Estimates for ideal, clean interfaces

Ga(010) coating on rock salt-structured ZrN(110) by ML-estimated r2SCAN+rVV10 (remark: this method has passed no lab check, and failed one on pairs that react) → work of separation 2.43 J/m²